Values estimated by a neural network (not simulated directly):

When BaCeMg11In2 (space group Amm2) is calculated with ML-DFT-r2SCAN, the hydrostatic bulk modulus is 36 GPa.

When InCr(BBr4)Br2 (space group P1, No. 1) is calculated with ML-r²SCAN+U and HSE06, the size of hydrostatic d is 12.63 pC/N.

When SrY2Tm2S8 (space group Immm) is calculated with ML-r²SCAN shifted to the HSE06 gap, the refractive index at 589 nm (along c) is 2.51.

We ran ML-r²SCAN+rVV10 shifted to the HSE06 gap on Cs3K3OF4 (space group P21212, No. 18) and found that its Abbe number is 31.2.